Surrogate-model predictions for known or invented materials:

trigonal BaMg₂Bi₂ (0001)/tetragonal CuInS₂ (101) heterojunction; ML-r2SCAN+rVV10 with HSE06 band edges; valence offset (film less substrate) 1.0 eV